A fitted model's guesses for materials that may not exist (not first-principles results)

compound	theory	result
Li(100) (Im3̄m) deposited on MnBi(101̄1) (P6₃/mmc)	ML-r²SCAN+rVV10	work function difference (Li minus MnBi) -0.83 eV
Mo(110) (Im3̄m) deposited on V₂C(010) (Pbcn)	ML-r²SCAN+rVV10	work function difference (Mo minus V₂C) 1.07 eV
C(0001) (P6₃/mmc) deposited on PtCoO₂(112̄0) (R3̄m)	ML-r²SCAN+rVV10	work function difference (C minus PtCoO₂) -0.52 eV
Cu₂GeTe₃(010) (Imm2) deposited on Nb₄O₅(100) (P4₂/nmc)	ML-r²SCAN+rVV10	work function difference (Cu₂GeTe₃ minus Nb₄O₅) 0.47 eV